ML-r2SCAN meta-GGA gives La3Tb3MgInNi16 [F-43m] a Re(ε) at 633 nm of -4.8.